Estimated by a model fitted to DFT

trigonal PtSe2(0001) on top of tetragonal Dy2O2Te(101) by ML-r2SCAN+rVV10 (remark: this method failed a lab check: work of separation) -> work of separation 0.6 J/m²
cubic BaZrO3(110) on top of t-ZrO2(100) by ML-r2SCAN+rVV10 -> work of separation 1.6 J/m²
hexagonal AlB2(10-11) on top of fcc Cu(110) by ML-r2SCAN+rVV10 -> work of separation 2.8 J/m²
TaN(11-20) (P-6m2) on top of orthorhombic Si2N2O(100) by ML-r2SCAN+rVV10 (remark: this method failed a lab check: work of separation) -> work of separation 3.6 J/m²
Al(001) on Ta2B(101) (CuAl2 structure) by ML-r2SCAN+rVV10 (remark: this method has passed no lab check, and failed one on pairs that react) -> work of separation 4.1 J/m²
Fm-3m NbN(100) on Pm-3m ScRh3(100) by ML-r2SCAN+rVV10 -> work of separation 3.6 J/m²
Fe(110) coating on C(111) (diamond type) by ML-r2SCAN+rVV10 (remark: this method failed its lab check) -> work of separation 2.5 J/m²
Pm-3n W(110) on I41/a SrMoO4(101) by ML-r2SCAN+rVV10 (remark: this method failed a lab check: work of separation) -> work of separation 1.2 J/m²
orthorhombic Ru5Si3(100) on top of rhombohedral CaGa2As2(10-14) by ML-r2SCAN+rVV10 (remark: this method failed a lab check: work of separation) -> work of separation 2.5 J/m²
P41212 SiO2(101) on P-3m1 Ge2Sb2Te5(0001) by ML-r2SCAN+rVV10 -> work of separation 0.7 J/m²
Na(110) coating on rock salt-type LiF(110) by ML-r2SCAN+rVV10 (remark: this method failed a lab check: a work of adhesion's change between two substrates) -> work of separation 0.4 J/m²
Pt3Sn(111) coating on Al-ended 211 MAX-type V2AlC(0001) by ML-r2SCAN+rVV10 (remark: this method has passed no lab check, and failed one on pairs that react) -> work of separation 4.1 J/m²
hexagonal Mo2GaC(0001) on top of trigonal La2O2Se(0001) by ML-r2SCAN+rVV10 (remark: this method failed a lab check: work of separation) -> work of separation 1.8 J/m²
orthorhombic IrSi(011) on top of cubic YbHg(110) by ML-r2SCAN+rVV10 -> work of separation 2.6 J/m²
Pbcn Mo2C(101) on Cmcm CsCuO(010) by ML-r2SCAN+rVV10 (remark: this method failed a lab check: work of separation) -> work of separation 1.3 J/m²
Fm-3m Na2O(111) on R-3m RbSmS2(11-20) by ML-r2SCAN+rVV10 -> work of separation 0.5 J/m²
cubic Laves phase YPt2(110) on top of cubic La2Hf2O7(110) by ML-r2SCAN+rVV10 (remark: this method failed a lab check: work of separation) -> work of separation 1.2 J/m²
hexagonal Ru(10-10) on top of Pu2C3-type Y2C3(100) by ML-r2SCAN+rVV10 -> work of separation 3.2 J/m²
tetragonal Zr2Si(101) on top of cubic ZrN(100) by ML-r2SCAN+rVV10 -> work of separation 2.7 J/m²
Pnma PdGe(011) on P63/mmc Ti(10-10) by ML-r2SCAN+rVV10 -> work of separation 3.4 J/m²
cubic Mo3Si(100) on top of cubic ZrO2(110) by ML-r2SCAN+rVV10 (remark: this method failed a lab check: work of separation) -> work of separation 1.8 J/m²
rhombohedral InF3(01-12) on top of C54 RuAl2(111) by ML-r2SCAN+rVV10 -> work of separation 2.2 J/m²
tetragonal MoSi2(110) on top of cubic Pd13Te3(111) by ML-r2SCAN+rVV10 -> work of separation 3.5 J/m²
orthorhombic YF3(010) on top of tetragonal BaZrN2(001) by ML-r2SCAN+rVV10 -> work of separation 0.5 J/m²